Crystal	Space group	Case	Functional	Formation energy [eV]
Fe2SnS4	P-42m	neutral Sn vacancy, Sn-rich	ML-r²SCAN	1.95
ZnSiO2	P-3	neutral oxygen vacancy, O-rich growth conditions	ML-r²SCAN+rVV10	5.74
MnSnAs	P4/nmm	neutral Mn vacancy, Mn-rich	ML-r²SCAN	0.84
Rh4GaSi3	R3	neutral silicon vacancy, Si-rich growth conditions	ML-r²SCAN	1.67
AgAlSnTe4	I-4	neutral tellurium vacancy, Te-rich growth conditions	ML-r²SCAN+rVV10	1.67
FeSeO4 (ferrous selenate)	P2_1/c	neutral oxygen vacancy, O-rich growth conditions	ML-r²SCAN+rVV10	1.35
Li2AcInSe4	I-42m	neutral selenium vacancy, Se-rich growth conditions	ML-r²SCAN	2.63
Mo3Pd3I	R-3	neutral Mo vacancy, Mo-rich	ML-r²SCAN+rVV10	1.65
Be3TlSi3SbTe8	P-1	neutral tellurium vacancy, Te-rich growth conditions	ML-r²SCAN+rVV10	1.93
Ce3PuN6	P-1	neutral N vacancy, N-rich	ML-r²SCAN	0.72
CuPtPS2	Cmc2_1	neutral sulfur vacancy, S-rich growth conditions	ML-r²SCAN	2.15
Y3Ge6N11	P4bm	neutral nitrogen vacancy, N-rich growth conditions	ML-r²SCAN	1.95
Sr2ZrMnB6S14	P-1	neutral S vacancy, S-rich	ML-r²SCAN	2.62
Cu3Ga3S4Se2	C2	neutral sulfur vacancy, S-rich growth conditions	ML-r²SCAN+rVV10	2.78
Li7N2H	R-3m	neutral hydrogen vacancy, H-rich growth conditions	ML-r²SCAN	1.67
RbNbCl6	P2_1/c	neutral niobium vacancy, Nb-rich growth conditions	ML-r²SCAN+rVV10	10.56
La6InSb2Pd10	R-3	neutral palladium vacancy, Pd-rich growth conditions	ML-r²SCAN	1.04
Cu3MoO6	Pa-3	neutral oxygen vacancy, O-rich growth conditions	ML-r²SCAN	2.41
K3Au3Ga	C2/m	neutral K vacancy, K-rich	ML-r²SCAN	1.14
Li24V8O31(O2)	Cm	neutral Li vacancy, Li-rich	ML-r²SCAN	4.36
Ga2TiSb	Fm-3m	neutral titanium vacancy, Ti-rich growth conditions	ML-r²SCAN	0.52
Li3NdV2O8	P21/m	neutral O vacancy, O-rich	ML-r²SCAN	5.12
LaAuI	P-3m1	neutral I vacancy, I-rich	ML-r²SCAN+rVV10	3.00
In2Hf5N3	R-3m	neutral nitrogen vacancy, N-rich growth conditions	ML-r²SCAN	3.74